Predictions of a model fitted to DFT for known or invented materials (not simulated directly).

## orthorhombic CaCu (space group Cmcm)
ML-r2SCAN meta-GGA results
plasmonic quality −ε1/ε2 at 633 nm: 0.94

## rhombohedral MnPtF₆ (space group R-3)
ML-r2SCAN+U results
mean field temperature: 16.1 K

## monoclinic La₂MnPdO₆ (space group P2₁/c), T = 300 K
ML-r2SCAN+U results
lattice thermal diffusivity: 1.57 mm²/s

## Zr6PdGa (space group Pm-3)
ML-r2SCAN meta-GGA results
mean interband ε2 from 800 to 2500 nm: 57.2

## orthorhombic PtSi (011) on a tetragonal Ba₄Sb₂O (101) substrate
ML-r2SCAN+rVV10 with HSE06 band edges results
remark: this method failed a lab check
hole barrier: 0.45 eV

## orthorhombic RaZnNi₂F₈ (space group Cmmm)
ML-r2SCAN+U shifted to the HSE06 gap results
birefringence at 589 nm: 0.0213

## tetragonal Y₂Pd₃GaSc₄ (space group P-4m2)
ML-r2SCAN meta-GGA results
interband ε2 (1.5 eV): 20.0

## TlAs4O6Br (space group P6/mmm)
ML-r2SCAN+rVV10 shifted to the HSE06 gap results
efficiency of an ideal solar cell 0.5 μm thick by direct absorption: 0.0 %